Predictions of a model fitted to DFT for real and hypothetical materials (not simulated directly)

melt-quenched amorphous B$_{0.81}$Ti$_{0.19}$O$_{1.595}$ by ML-DFT (r2SCAN) (remark: a learned potential made the glass) -> low-frequency dielectric constant 5.52
orthorhombic MgScAl$_3$Cu$_3$ (space group Pmm2) by ML-DFT (r2SCAN) -> plasma frequency ω$_p$ 4.69 eV
Sc4In4Ag2Ge2Rh (space group Fmm2) by ML-DFT (r2SCAN) -> modulus of rigidity 45.6 GPa
a-Fe$_{49}$Ga$_{24}$P$_{27}$ by ML-DFT (r2SCAN) (remark: a learned potential made the glass) -> per-atom formation energy -0.06 eV per atom
monoclinic Sc$_2$TaNbSi$_4$ (space group P2/m) by ML-DFT (r2SCAN) -> modulus of rigidity 85 GPa
AuIn$_2$(111)/1L Bi$_2$Te$_3$ by ML-r²SCAN+rVV10 with HSE06 band edges (remark: this method failed a lab check) -> electron Schottky barrier -0.75 eV
BaIn2O2Se2 (space group Cccm), (011) surface by ML-r²SCAN+rVV10 -> ionisation energy 5.76 eV
(20$\bar{2}$1) trigonal Y$_2$Rh$_3$In surface (space group P$\bar{3}$m1) by ML-DFT (r2SCAN) -> r²SCAN adsorption energy of F -2.33 eV
rhombohedral Sr$_3$Y$_2$P$_4$ (space group R3), C at the P position (C$_\text{P}$) by ML-r²SCAN with HSE06 band edges (remark: further charges may be stable) -> trap level E$_t$ − E$_v$ (−1/0) 0.65 eV
amorphous Sn71Ge18In11 oxide by ML-DFT (r2SCAN) (remark: a learned potential made the glass) -> low-frequency dielectric constant 13.9
trigonal La$_6$Sc$_5$TiSb$_2$C$_6$ (space group P3m1) by ML-DFT (r2SCAN) -> intrinsic resistivity at 300 K 104 μΩ-cm
tetragonal Zn$_5$In$_4$Ga$_4$S$_{17}$ (space group I$\bar{4}$), N at the S position (N$_\text{S}$), in the growth limit that most favours this defect by ML-r²SCAN+rVV10 with HSE06 band edges (remark: further charges may be stable) -> ΔH$_f$ (E$_F$ = E$_{VBM}$ + E$_g$/2) 2.41 eV
melt-quenched amorphous Ge$_{31}$Se$_{48}$Te$_{21}$ by ML-DFT (r2SCAN) (remark: a learned potential made the glass) -> low-frequency dielectric constant 12.2
monoclinic C$_{19}$H$_{12}$O$_2$S$_2$ (space group C2/c) by ML-r²SCAN+rVV10 -> electron band mass 5.5 m_0
NaNd2MoO6 (space group P21/c) by ML-hybrid DFT (HSE06) -> high-frequency dielectric constant ε$_∞$ 4.28
tetragonal Mg$_3$WN$_4$ (space group I$\bar{4}$2m) by ML-r²SCAN+rVV10 -> electron band mass 1.07 m_0
β-NaFeO2-type MgSnN$_2$ by ML-DFT (r2SCAN) -> ε(0) 9.5
(111) cubic PaC surface (space group Fm$\bar{3}$m) by ML-DFT (r2SCAN) -> WF 3.03 eV
tetragonal Cs$_4$RbLiO$_2$S (space group P4/mmm) by ML-hybrid DFT (HSE06) -> estimated energy gap 2.10 eV
melt-quenched amorphous S$_6$Sb$_{51}$Se$_{32}$Si$_{11}$ by an ML model of a learned potential -> density (d) 4.89 g cm⁻³
rhombohedral CrGa$_2$Sb$_2$(PO$_4$)$_6$ (space group R$\bar{3}$) by ML-r²SCAN+U (remark: without LO-TO splitting) -> highest Γ-point phonon frequency 1263 cm⁻¹
β-(In$_{0.125}$Ga$_{0.875}$)$_2$O$_3$/β-AlGaO$_3$ (substrate: β-Al$_{0.25}$Ga$_{1.75}$O$_3$($\bar{2}$01)) by an ML model of a dielectric-dependent hybrid + SOC (remark: this method failed a lab check) -> valence band offset (first layer relative to the second layer) 0.33 eV
amorphous As33Sb5Te46Se16 by ML-r²SCAN+D3 (remark: a learned potential made the glass) -> ΔE$_{form}$ 0.07 eV per atom
TaC contact on H-terminated diamond(111) by ML-r²SCAN with HSE06 band edges (remark: this method failed a lab check) -> electron Schottky barrier 4.69 eV